Estimates from a network trained on simulations for known or invented materials (not first-principles results)

According to ML-DFT-r2SCAN, the Zn₃Mo/a-HfSiO₄ interface (remark: a learned potential made the glass; this method failed a lab check) has an effective workfunction Φ_eff of 4.1 eV. According to an ML model of a dielectric-dependent hybrid+SOC, a PbTiO₃/LaAl₀.₂₅Lu₀.₇₅O₃ heterostructure, coherently strained to (001)-oriented LSAT (remark: this method failed a lab check) has a barrier height for holes going from the first layer to the second layer of 0.6 eV. According to ML-r²SCAN on a learned potential's paths, Mg vacancy hopping in Mg₅Sc₈Ni₂Pt (#22) (path: the easiest) has a diffusion barrier of 0.6 eV. According to ML-DFT-r2SCAN, TcAlGe (#15) has an electron band mass of 0.8 m_e. According to ML-DFT-r2SCAN, LiZr3Pt2Sb (Fd-3m) has an elastic shear modulus of 53 GPa. According to ML-DFT-r2SCAN, amorphous W62Ba38 (remark: a learned potential made the glass; the modulus is about 15% above a fully relaxed glass's) has a Young's modulus E of 34 GPa. According to ML-r²SCAN+U, the Ca₂Gd₂O₅(001) surface (#12) (from the bulk band edges) has an IP of 5.0 eV. According to ML-r²SCAN with HSE06 band edges, the GaN (101̄0)–TiAl interface (remark: this method failed a lab check) has a Schottky barrier height for electrons of 0.6 eV. According to ML-r²SCAN+rVV10, amorphous Zr61Y20Hf16Ti3 oxide (remark: a learned potential made the glass) has a ΔE_f of -3.7 eV atom⁻¹. At the ML-DFT-r2SCAN level, the TiRuGe(112̄1) surface (#189) shows a surface energy per unit area of 1.8 J/m². According to ML-r²SCAN+rVV10 with HSE06 band edges, monolayer PdSe2 on As(01-12) (remark: this method failed a lab check) has a Schottky barrier height for electrons of 0.9 eV. At the ML-r²SCAN+rVV10 with HSE06 band edges level, P63/mmc Mg(0001) on P63/mmc LaSeF(10-12) (remark: this method failed a lab check) shows a Schottky barrier height for electrons of 0.0 eV. At the ML-r²SCAN+rVV10 with HSE06 band edges level, a Ni (001) coating on Zr-terminated CaZrO₃ (010) shows a Schottky barrier height for electrons of 2.4 eV. At the ML-DFT-r2SCAN level, Ti2GaGe (P21/m) shows an estimated band gap of 0.0 eV. According to ML-r²SCAN+rVV10 with HSE06 band edges, a Sn substitutional on Sb in LaSb₇S₁₂ (#12) (at the allowed chemical potentials that minimize its formation energy) (remark: further charges may be stable) has a formation energy with the Fermi level at midgap of 0.2 eV. At the ML-r²SCAN+D3 level, a-SiAsSb (atomic ratio Si:As:Sb = 70:15:15) (remark: a learned potential made the glass) shows an estimated E_g (without band tails) of 1.5 eV.